| compound | space group | case | method | remark | result |
|---|---|---|---|---|---|
| HgHO2 | P63/mmc | - | ML-HSE | - | electronic permittivity 4.23 |
| Ce3Se2SCl3 | #4 | - | ML-r²SCAN+rVV10 | - | predicted band gap 0.76 eV |
| TiV15O24 | #1 | - | ML-r²SCAN | - | predicted band gap 0.00 eV |
| Sr5Rh14B10(011) surface | #69 | - | ML-r²SCAN | - | work function 3.14 eV |
| amorphous Hf36Nb30Ta24Co10 oxide | - | - | ML-r²SCAN with HSE06's shift | a learned potential made the glass; this method failed a lab check | predicted Tauc gap 4.35 eV |
| Sr2GeAs3Pd5Pt2 | #6 | - | ML-r²SCAN+rVV10 | - | bulk modulus 120 GPa |
| MgIn2SnP4(110) surface | #121 | - | an ML model of the study of adsorption in HSE06+D4 (starting from r²SCAN's structures) | - | adsorption energy of O by HSE06+D4 0.17 eV |
| Ni(NO3)2·2H2O | #14 | - | ML-HSE | - | formation energy -0.75 eV/atom |
| Ba2MgSnO5 | I41/amd | Mg on Sn's site | ML-r²SCAN with HSE06 band edges | further charges may be stable | transition level above valence band (+1/0) 0.56 eV |
| crystalline HfW electrode on a-HfO2, with 2 O/nm² at the interface | - | - | ML-r²SCAN | a learned potential made the glass; this method failed a lab check | effective work function 3.72 eV |
| Ce (001)/TiSi-terminated Ti5Si3 (10−11) (Mn5Si3 type) interface | - | - | ML-r²SCAN+rVV10 | this method failed a lab check | work of separation 2.90 J/m² |
| rubidium hexafluoroplatinate(IV) (Rb2PtF6) | #8 | - | ML-r²SCAN | - | shear modulus 10.7 GPa |
| orthorhombic AgCuS (010) with a tetragonal Ta2B (001) overlayer | - | - | ML-r²SCAN+rVV10 with HSE06 band edges | this method failed a lab check | electron barrier 0.42 eV |
| InAs/In0.125Al0.75Ga0.125As0.625Sb0.375 on InAs0.8125P0.1875(001) | - | - | ML-HSE06+SOC | this method failed a lab check | electron barrier from the first layer into the second 1.11 eV |
| Cs2MgCd2Te4 | #72 | Vac_Mg, in the growth environment that most promotes this defect | ML-r²SCAN+rVV10 with HSE06 band edges | further charges may be stable | formation energy with Fermi level in mid gap 0.67 eV |
| amorphous Si58Hf10Se32 | - | - | ML-r²SCAN+rVV10 | a learned potential made the glass | density 4.17 g/cm³ |
| SrHfTeO6 | #163 | - | ML-HSE | - | predicted band gap 4.89 eV |
| CuAu(101) on NiSi2(110) (fluorite structure) | - | - | ML-r²SCAN+rVV10 | this method failed a lab check | work of separation 2.49 J/m² |
| monolayer HfS2 on Ta2Se | - | - | ML-r²SCAN+rVV10 with HSE06 band edges | this method failed a lab check | electron barrier 0.23 eV |
| Hf | P6/mmm | dilute Sn solute | ML-r²SCAN | - | heat of solution from its element -0.74 eV |
| HgGa2GeAs4(110) surface | #31 | - | ML-r²SCAN | - | ionization potential 5.05 eV |
| RbFeBr3·2H2O | #54 | - | ML-r²SCAN+U | - | electron effective mass 19.7 m_e |
| Cs2BeSnTe4 | #141 | - | ML-r²SCAN+rVV10 | - | predicted band gap 0.94 eV |
| Ca3Zn5In2O11 | #216 | - | an ML model of an optimally tuned hybrid with spin-orbit coupling | - | predicted band gap 4.05 eV |